Estimates from a network trained on simulations for possibly hypothetical materials (not simulated directly):

ML-HSE06 predicts that an O-site vacancy in Sc2O3 (scandium oxide) (Ia-3, #206) (remark: further charges may be stable) has a transition level above valence band (+1/0) of 4.17 eV.